{"compound": "K8Cu6Se13", "space_group": "R-3m", "method": "ML-r2SCAN", "shear modulus of elasticity [GPa]": 8}
{"compound": "orthorhombic palladium aluminum phosphide Pd₂AlP", "space_group": "#63", "method": "ML-r2SCAN+rVV10", "shear modulus of elasticity [GPa]": 47}